Surrogate-model predictions

a cubic PbSe(111)/SiC(110) (F-43m) junction was studied in ML-predicted r2SCAN+rVV10, where its work of separation equals 1.12 J/m².